ML-r²SCAN predicts that RbZnIn2P3 in Ama2 has a mean κ_lat at 300 K with no phonon–isotope scattering (r2SCAN phonon BTE) of 1.83 W/m-K.
ML-r2SCANh predicts that BeAl8Zn7Sb8Te8 in Pmc21 has an estimated band-gap energy of 2.04 eV.
ML-HSE06 predicts that Ca3In2P4 in C2/c has an estimated band-gap energy of 1.83 eV.
ML-r²SCAN predicts that the (12-1) surface of KAu3Fe4O8 in P2/m has a VBM depth below vacuum of 4.54 eV.
ML-r2SCAN+rVV10 predicts that CuAu (101) deposited on Li2CO3 (001) (remark: this method failed a lab check) has an ideal work of separation of 0.42 J/m².
ML-r2SCAN+rVV10 gives a-Hf-Si-Zr-La-O (cation ratio Hf:Si:Zr:La = 52:28:15:5) (remark: a learned potential made the glass) a formation energy E_f of -3.50 eV/atom.
ML-r2SCAN+U predicts that Na9FeW6O24 in R-3 has a formation energy of -2.24 eV/atom.
ML-r²SCAN predicts that N in Ir at 600 K has a GB segregation free energy of -1.17 eV.
ML-r²SCAN predicts that the (001) surface of FeAl4 in Pmmn has a surface formation energy of 1.34 J/m².
ML-r²SCAN gives Li13Ga3Mn2Si10HF10(001) surface in P4mm a surface formation energy of 0.45 J/m².
ML-r2SCAN+rVV10 gives a-Y-K-Ti-O (cation ratio Y:K:Ti = 37:33:30) (remark: a learned potential made the glass) a Young modulus of 66 GPa.
ML-HSE06 predicts that Lu2IBr5 in I-43m has an estimated band-gap energy of 4.74 eV.